Calculated results with some random noise added

[approximate DFT-HSE06] Si, defect pair of an interstitial fluorine atom and a germanium substitutional (F_i–Ge_Si): complex binding energy for neutral pair from neutral constituents (> 0 is attractive) = 0.09 eV